# A fitted model's guesses for possibly hypothetical materials (not calculations)

ML-DFT-r2SCAN run on VZr5C6 [C2/m] finished: A^U = 0.020
ML-DFT-r2SCAN run on ScGdGe [I4/mmm] finished: A^U = 0.20
ML-r2SCAN+rVV10 run on Cu2La3Ge2P4 [P-3m1] finished: A^U = 0.7
ML-DFT-r2SCAN run on PtFe2Mg2 [P4/mbm] finished: A^U = 1.0